Surrogate-model predictions

| Formula | Method | Remark | Result |
|---|---|---|---|
| orthorhombic ScSi(010) on top of tetragonal TiH2(101) | estimated r²SCAN+rVV10 | - | work of separation per unit area 1.68 J/m² |
| bct Pa(110) on top of cubic Cu3Au(111) | estimated r²SCAN+rVV10 | - | work of separation per unit area 3.31 J/m² |
| B2 TbMg(110) on top of monoclinic Sr2B2O5(001) | estimated r²SCAN+rVV10 | this method failed a lab check: work of separation | work of separation per unit area 1.13 J/m² |
| Co(0001) on CaMoO4(001) (scheelite structure) | estimated r²SCAN+rVV10 | this method failed a lab check: a work of adhesion's change between two substrates | interface separation energy 1.09 J/m² |
| trigonal SrSb2O6(10-11) on top of ferroelectric orthorhombic ZrO2(110) | estimated r²SCAN+rVV10 | - | work of separation per unit area 1.95 J/m² |
| tetragonal TeO2(110) on top of fluorite ThO2(111) | estimated r²SCAN+rVV10 | - | work of separation per unit area 0.6 J/m² |
| bcc K(100) on top of cubic FeS2(100) | estimated r²SCAN+rVV10 | this method failed a lab check: work of separation | work of separation per unit area 0.96 J/m² |
| cubic FeRh(100) on top of MAX-phase Ti2GaN(0001) | estimated r²SCAN+rVV10 | - | work of separation per unit area 4.34 J/m² |
| rhombohedral Ba2NF(01-12) on top of trigonal Hf2N2S(0001) | estimated r²SCAN+rVV10 | - | work of separation per unit area 0.54 J/m² |
| Fm-3m Co2FeSi(110) on R-3m CuInO2(11-20) | estimated r²SCAN+rVV10 | this method failed a lab check: work of separation | work of separation per unit area 2.08 J/m² |
| TiN(001) on WO2(100) (tugarinovite structure) | estimated r²SCAN+rVV10 | this method has passed no lab check, and failed one on pairs that react | interface separation energy 1.73 J/m² |
| Ca(001)/Ga-ended Ti2GaC(0001) | estimated r²SCAN+rVV10 | this method has passed no lab check, and failed one on pairs that react | interface separation energy 1.94 J/m² |